compound; symmetry; functional; hole mass [m_e]
BaSr4O5; P63/mmc; ML-r²SCAN+rVV10; 1.81
triclinic C20H14F4P4O2; P-1; ML-r²SCAN+rVV10; 6.2